Values estimated by a neural network.

| compound | symmetry | system | method | remark | result |
|---|---|---|---|---|---|
| Ba2MoSi2 | C2/m | - | ML-r²SCAN | - | E_f -0.30 eV/atom |
| Mg1 Te1 | P-3m1, No. 164 | tellurium vacancy (Va_Te) diffusion, ion charge: 2, path: the easiest | ML-r2SCAN+rVV10 on a learned potential's paths | - | migration barrier 1.14 eV |
| Ba2 Fe1 Ge1 O5 | P2_1, No. 4 | neutral vacant oxygen site, oxygen chemical potential at its upper limit | ML-r²SCAN | - | formation enthalpy 3.79 eV |
| amorphous Mg30.4Hf15.7O38.3N15.6 | - | - | ML-r2SCAN+rVV10 | a learned potential made the glass | mass density (ρ) 5.89 g/cm3 |
| Li2CdMoO5 | P21/m | interstitial O, in the growth that favours it most | ML-r2SCAN with HSE06 band edges | further charges may be stable | defect formation energy with E_F halfway between the VBM and CBM 2.29 eV |
| amorphous Si23Mg8.1Al3.3In2.6O63 | - | - | ML-r2SCAN+rVV10 | a learned potential made the glass | mass density (ρ) 2.86 g/cm3 |
| Hf4 Nb2 Ni1 Pd1 | Cmcm, No. 63 | - | ML-r²SCAN | - | modulus of rigidity 48.6 GPa |
| Cu2Sb3 | R-3c | - | ML-HSE | - | estimated energy gap 0.00 eV |
| a-In0.8Mg0.2O1.4 gate dielectric on Si | - | - | ML-r2SCAN with hybrid band edges | a learned potential made the glass; this method failed a lab check | conduction band offset (CBO, In0.8Mg0.2O1.4 minus Si) -1.26 eV |
| NbO2Cl | Cmc21 | - | ML-HSE | - | estimated energy gap 3.49 eV |
| Al0.1875Ga0.8125As0.6875Sb0.3125/MgS0.5625Te0.4375 on GaSb(001) | - | - | ML-HSE06 + spin-orbit coupling | this method failed a lab check | E_v(Al0.1875Ga0.8125As0.6875Sb0.3125) - E_v(MgS0.5625Te0.4375) 1.40 eV |
| BeAs2O6 | P42/mnm | (103) surface | ML-r²SCAN | - | ionisation energy 8.18 eV |